Predictions of a model fitted to DFT for materials that may not exist (not simulated directly)

We ran ML-DFT (r2SCAN) on Zr2Mn5B4 [Fmmm] and found that its E_coh is 5.13 eV/atom.